Properties predicted by machine learning for real and hypothetical materials (not calculations):

La3MnSi3 [Imm2, No. 44] / ML-DFT (r2SCAN) / formation energy: -0.69 eV per atom
Sr2GdBiO6 [P21/c, No. 14] / ML-DFT (r2SCAN) / formation energy: -2.62 eV per atom